Surrogate-model predictions

crystal, space group, system, functional, remark, distance of the +1/0 level below the conduction band [eV]
bixbyite In2O3, Ia-3, nearest-neighbour pair of the Be_In substitutional defect and the Sc_In substitutional defect, ML-predicted HSE06, shallow levels aren't counted, 1.64